ML estimates (not first-principles results):

| Crystal | Space group | System | Theory | Remark | Result |
|---|---|---|---|---|---|
| Cs3Ni2Se4 | No. 146 | - | ML-HSE06 | - | predicted bandgap energy 1.60 eV |
| Sc6SbTe4 | Cmcm | (021) surface | ML-r2SCAN | - | specific surface energy 0.67 J/m2 |
| amorphous Al54Y27Si11Ti8 oxide | - | - | ML-r2SCAN | a learned potential made the glass | predicted Eg including tail states 3.49 eV |
| amorphous phosphorus silicon hafnium oxynitride (P0.8Si0.15Hf0.05O1.572N0.552) | - | - | ML-r2SCAN+rVV10 | a learned potential made the glass | formation energy E_f -2.07 eV per atom |
| NaTaO3/BaSnO3, (001) orientation, at the in-plane lattice constant of SrTiO3 | - | - | an ML model of a dielectric-dependent hybrid + SOC | this method failed a lab check | barrier height for holes going from NaTaO3 to BaSnO3 0.19 eV |
| SrYCuSe3 | Cmcm | La on Sr's site | ML-HSE06 | further charges may be stable | E(+1/0) - E_VBM 1.86 eV |
| Ba3SiO | No. 185 | - | ML-GW (G0W0@r2SCAN) | - | predicted bandgap energy 0.86 eV |
| Sb2Te2Se | No. 62 | - | ML-r2SCAN+rVV10 | - | formation energy per atom -0.12 eV per atom |